At the ML-r²SCAN level, non-crystalline Mg$_{0.53}$Zn$_{0.31}$Zr$_{0.13}$Si$_{0.03}$O$_{1.16}$ (remark: a learned potential made the glass) shows a static dielectric constant of 12.8.

At the ML-HSE06 + SOC level, a CdO/In$_{0.375}$Al$_{0.1875}$Ga$_{0.4375}$N heterostructure, pseudomorphic on GaN(10$\bar{1}$0) (remark: this method failed a lab check) shows an E$_c$(In$_{0.375}$Al$_{0.1875}$Ga$_{0.4375}$N) - E$_c$(CdO) of 0.77 eV.

At the ML model of the study of adsorption in HSE06+D4 (starting from r2SCAN+U's structures) level, the (103) surface of HfV2C2 (space group Immm) shows an E$_{ads}$ of CO (HSE06+D4) of -3.30 eV.

At the ML-r2SCAN+rVV10 level, a (111) slab of Fe-Y-Sn compound Fe$_2$YSn (space group Fm$\bar{3}$m, no. 225) shows a γ$_{surf}$ of 1.30 J m⁻².